Machine-learning estimates, not calculations

P63/mmc La(0001) on R-3m Ba3As2O8(0001) was studied in estimated r2SCAN+rVV10 (remark: this method failed a lab check: work of separation), where its work of separation per unit area equals 0.67 J/m^2.
Within estimated r2SCAN+rVV10, the orthorhombic Pt2Ge3 (001)/tetragonal Hf2Si (101) interface is found to have a work of separation per unit area of 3.38 J/m^2.
Within estimated r2SCAN+rVV10, the cubic Nb (110)/tetragonal Sr2Nb5O9 (001) interface is found to have a work of separation per unit area of 2.23 J/m^2.
Within estimated r2SCAN+rVV10, the rhombohedral MoS2 (0001)/rhombohedral CaGa2As2 (10-14) interface is found to have a work of separation per unit area of 0.42 J/m^2.
Within estimated r2SCAN+rVV10, Pm-3m FeRh(111) on P42/nmc HfO2(100) (remark: this method failed a lab check: work of separation) is found to have a work of separation per unit area of 2.12 J/m^2.
Within estimated r2SCAN+rVV10, Fd-3m ZnCr2O4(110) on P21/m TiS3(001) is found to have a work of separation per unit area of 0.42 J/m^2.
Within estimated r2SCAN+rVV10, the TiO2 (100) (P42/mnm)/tetragonal Cs2HgO2 (101) interface is found to have a work of separation per unit area of 0.3 J/m^2.
Within estimated r2SCAN+rVV10, the cubic Nb3Au (111)/rhombohedral Ge4As2Te7 (0001) interface (remark: this method failed a lab check: work of separation) is found to have a work of separation per unit area of 2.8 J/m^2.
the Ce (111)/N-terminated Ti3AlN (111) interface was studied in estimated r2SCAN+rVV10 (remark: this method has passed no lab check, and failed one on pairs that react), where its interface separation energy equals 3 J/m^2.
the orthorhombic CrB (021)/hexagonal BeO (10-10) interface was studied in estimated r2SCAN+rVV10 (remark: this method failed a lab check: work of separation), where its work of separation per unit area equals 1.23 J/m^2.
Ir(111) on HfSi2(101) (C49 structure) was studied in estimated r2SCAN+rVV10 (remark: this method has passed no lab check, and failed one on pairs that react), where its interface separation energy equals 4.15 J/m^2.
the cubic V (110)/rhombohedral CdCl2 (0001) interface was studied in estimated r2SCAN+rVV10 (remark: this method failed a lab check: work of separation), where its work of separation per unit area equals 1.82 J/m^2.
the orthorhombic TaNi3 (010)/hexagonal LiPd (10-10) interface was studied in estimated r2SCAN+rVV10, where its work of separation per unit area equals 3.82 J/m^2.
the hexagonal YB2 (11-20)/cubic ScAl3 (111) interface was studied in estimated r2SCAN+rVV10, where its work of separation per unit area equals 2.48 J/m^2.
Within estimated r2SCAN+rVV10, the cubic FeRh (100)/hexagonal Ti2GaN (0001) interface is found to have a work of separation per unit area of 4.34 J/m^2.
the Sb (0001)/OsB2 (110) interface was studied in estimated r2SCAN+rVV10 (remark: this method has passed no lab check, and failed one on pairs that react), where its interface separation energy equals 1.24 J/m^2.
the cubic ScRh3 (100)/cubic Rh (111) interface was studied in estimated r2SCAN+rVV10, where its work of separation per unit area equals 4.56 J/m^2.
Within estimated r2SCAN+rVV10, the hexagonal SrPd5 (0001)/hexagonal Ti2AlC (0001) interface is found to have a work of separation per unit area of 5.51 J/m^2.
the rhombohedral PdCoO2 (01-15)/cubic Au (100) interface was studied in estimated r2SCAN+rVV10, where its work of separation per unit area equals 2.19 J/m^2.
Within estimated r2SCAN+rVV10, Pm-3m HoRh(110) on Cmc21 Sr2Nb2O7(010) (remark: this method failed a lab check: work of separation) is found to have a work of separation per unit area of 1.57 J/m^2.
Within estimated r2SCAN+rVV10, the cubic YP (100)/hexagonal Mg (0001) interface is found to have a work of separation per unit area of 0.92 J/m^2.
R-3m B(11-20) on Pna21 CdP2(100) was studied in estimated r2SCAN+rVV10, where its work of separation per unit area equals 1.43 J/m^2.
the cubic VTc (110)/orthorhombic Si2CN4 (100) interface was studied in estimated r2SCAN+rVV10 (remark: this method failed a lab check: work of separation), where its work of separation per unit area equals 2.17 J/m^2.
the hexagonal Ti (0001)/cubic NiSi2 (110) interface was studied in estimated r2SCAN+rVV10, where its work of separation per unit area equals 4.14 J/m^2.
Within estimated r2SCAN+rVV10, the cubic K2PtCl6 (100)/rhombohedral BaSiF6 (10-10) interface is found to have a work of separation per unit area of 0.47 J/m^2.
the Ce (111)/PtSi (111) interface was studied in estimated r2SCAN+rVV10 (remark: this method has passed no lab check, and failed one on pairs that react), where its interface separation energy equals 3.2 J/m^2.
Within estimated r2SCAN+rVV10, the cubic TiW (111) [bcc (111)]/orthorhombic InS (010) interface (remark: this method failed a lab check: work of separation) is found to have a work of separation per unit area of 3.69 J/m^2.
the tetragonal Pt3Ge (211)/cubic TbHg (110) interface was studied in estimated r2SCAN+rVV10, where its work of separation per unit area equals 3.32 J/m^2.
the monoclinic NbSb2 (20-1)/rhombohedral Sr3V2O8 (01-12) interface was studied in estimated r2SCAN+rVV10 (remark: this method failed a lab check: work of separation), where its work of separation per unit area equals 0.64 J/m^2.
Within estimated r2SCAN+rVV10, Fm-3m Fe3Si(111) on Fm-3m Rh(111) is found to have a work of separation per unit area of 4.67 J/m^2.
the cubic YAg (110)/hexagonal Ti (10-10) interface was studied in estimated r2SCAN+rVV10, where its work of separation per unit area equals 2.88 J/m^2.
Within estimated r2SCAN+rVV10, the trigonal Zr5Te6 (10-11)/monoclinic Ta2Te3 (20-1) interface is found to have a work of separation per unit area of 0.36 J/m^2.